A Nb_Hf center in HfBa3F10 [Cmcm, No. 63] was studied in ML-r²SCAN with HSE06 band edges (remark: further charges may be stable), where its acceptor level (0/-1) above E_v equals 7.22 eV. A N_O center in MgSm2GeO6 [R-3, No. 148] was studied in ML-DD-RSH-CAM (remark: further charges may be stable; 4f levels left out), where its acceptor level (0/-1) above E_v equals 3.04 eV. Within ML-r²SCAN with HSE06 band edges, a N_S center in AlTlGeS3 [P21/m, No. 11] (remark: further charges may be stable) is found to have an acceptor level (0/-1) above E_v of 0.00 eV. A Sr_Rb center in ordered Cs0.5Rb0.5Bi [P21, No. 4] was studied in ML-DD-RSH-CAM (remark: further charges may be stable), where its acceptor level (0/-1) above E_v equals 1.23 eV. Within ML-r²SCAN with HSE06 band edges, an O_Mn center in MnRb3O3 [P21/c, No. 14] (remark: further charges may be stable) is found to have an acceptor level (0/-1) above E_v of 1.76 eV. Sb on Te's site in MgZnTeSe [R3m] was studied in ML-r²SCAN+rVV10 with HSE06 band edges (remark: further charges may be stable), where its acceptor level (0/-1) above E_v equals 0.73 eV. Within ML-HSE06, a Li_Ca center in InCaF5 [C2/c, No. 15] (remark: further charges may be stable) is found to have an acceptor level (0/-1) above E_v of 1.56 eV. Nb on Hf's site in HfSnS3 [Pnma] was studied in ML-r²SCAN+rVV10 with HSE06 band edges (remark: further charges may be stable), where its acceptor level (0/-1) above E_v equals 1.20 eV. A V_N center in Ga2BaGeN4 [I-42m, No. 121] was studied in ML-DD-RSH-CAM (remark: further charges may be stable), where its acceptor level (0/-1) above E_v equals 2.84 eV. Within ML-r²SCAN with HSE06 band edges, Ni on Sc's site in Sc2Si2O7 [Fd-3m] (remark: further charges may be stable) is found to have an acceptor level (0/-1) above E_v of 1.25 eV. Within ML-r²SCAN with HSE06 band edges, Li on Mg's site in Zn2MgSiSe4 [Pmn21] (remark: further charges may be stable) is found to have an acceptor level (0/-1) above E_v of 0.35 eV. Within ML-r²SCAN with HSE06 band edges, C on O's site in CaAu2O4 [I41/a] (remark: further charges may be stable) is found to have an acceptor level (0/-1) above E_v of 2.58 eV. Within ML-HSE06, Al on Si's site in Be2GeSiAs4 [I-4] (remark: further charges may be stable) is found to have an acceptor level (0/-1) above E_v of 0.04 eV. An Al_Ge center in Mg2Ge2N3P [C2, No. 5] was studied in ML-HSE06 (remark: further charges may be stable), where its acceptor level (0/-1) above E_v equals 0.44 eV. Ba on Ga's site in Ba2GaNbO6 [P-3m1] was studied in ML-HSE06 (remark: further charges may be stable), where its acceptor level (0/-1) above E_v equals 1.09 eV. Within ML-HSE06, an Ag_Ge center in CdLi2GeSe2S2 [Pmn21, No. 31] (remark: further charges may be stable) is found to have an acceptor level (0/-1) above E_v of 1.19 eV.